Estimates, from a fitted model

OK so Sm4CuS7 has an ML-estimated modulus of compression of 56 GPa.
Parameter used for Co8La7Ge10 — ML-estimated bulk modulus: 85 GPa
The ML-estimated volume modulus of Ca2Co2NiSe2O2 is 69 gigapascals at ambient temperature.
Just to confirm, the room-temperature ML-estimated volume modulus of In0.756Ir0.924Zn0.288Nb0.032 is 230 gigapascals.
We study Ni2.26V0.74O4, whose ML-estimated bulk modulus is 176 GPa.
One useful number: Al0.8Ni0.316Co6.004W0.88 has an ML-estimated bulk modulus of 180 GPa.
Typical value at room temperature, ML-estimated bulk modulus K of NaTiGe2O6: 90 GPa